Machine-learning estimates, not calculations

Q: What does surrogate HSE06 hybrid DFT give for Cr at an interstitial site adjacent to a Ti-for-Ga substitution in wurtzite GaN (space group P6₃mc, No. 186)?
A: The binding energy Eb ((Ti_Ga–Crᵢ)× formed from Ti_Ga× + Crᵢ×, > 0 is attractive) is 0.84 eV.

Task: estimate the estimated HSE06 hybrid DFT result for a P-for-Hf substitution adjacent to an In-for-Hf substitution in baddeleyite-type HfO₂.
Answer: binding energy Eb ((In_Hf–P_Hf)•• formed from In_Hf• + P_Hf•, > 0 is attractive) 0.49 eV